According to ML-HSE06, CoCr2Rb5S3Se4 (R-3) (remark: without LO-TO splitting) has a top zone-centre optical mode of 374 1/cm.

According to ML-r2SCAN+rVV10, ordered Al0.5In0.5AgTe4S3 (Pca21) (remark: without LO-TO splitting) has a top zone-centre optical mode of 442 1/cm.

At the ML-r2SCAN+rVV10 level, F12Fr8PbSr (R-3c) (remark: without LO-TO splitting) shows a top zone-centre optical mode of 336 1/cm.

At the ML-r2SCAN level, BFe5ScV6 (I-4m2) (remark: without LO-TO splitting) shows a top zone-centre optical mode of 582 1/cm.